According to ML-r2SCAN+rVV10 with HSE06 band edges, Immm V3B4(001) on P-1 Nb2Se9(001) (remark: this method failed a lab check) has an E$_{F}$ − E$_{v}$ at the interface of 0.7 eV.